Estimated by a model fitted to DFT

formula & functional & remark & ideal work of separation [J m-2] \\
\hline
Pmmn Cu$_3$Sn (100)/Fd$\bar{3}$m YRh$_2$ (111) interface & ML-estimated r2SCAN+rVV10 & - & 3.04 \\
Pnma PtSi (100)/P$\bar{4}$2$_1$m BaTe$_3$ (101) interface & ML-estimated r2SCAN+rVV10 & this method failed a lab check: work of separation & 1.28 \\